Ta3FeB3 (Cmcm); ML-r²SCAN; estimated VBM–CBM gap 0.0 eV
Fe(110)–ZrO2-ended cubic perovskite-type BaZrO3(001) interface; ML-r2SCAN+rVV10 with HSE06 band edges; E_c − E_F at the interface 1.3 eV
Sr2CoH4 (C2/c); ML-r²SCAN; estimated VBM–CBM gap 0.8 eV
ordered CuIn0.5Al0.5Se0.5S1.5 (P1), Fe incorporated on the Al sublattice; an ML model of the study of a defect (r2SCAN, against HSE06's band edges) (remark: further charges may be stable); formation energy of the defect with the Fermi level at mid-gap, under growth conditions that favour it 0.1 eV
Cs2PrCl5 (Pnma); ML-r2SCAN+rVV10; shear modulus μ 11 GPa
monolayer MoTe2 on PtTe; ML-r2SCAN+rVV10; unrelaxed interfacial cleavage energy 0.3 J/m²
Rb2SrUS4 (P2/m), (11-5) facet; ML-r2SCAN+rVV10; surface energy 0.5 J/m²
Cd2ZnSe3 (Imm2), Se self-interstitial, in the growth that favours it most; ML-r2SCAN+rVV10 with HSE06 band edges (remark: further charges may be stable); formation energy ΔE_f with the Fermi level at the center of the bandgap 1.6 eV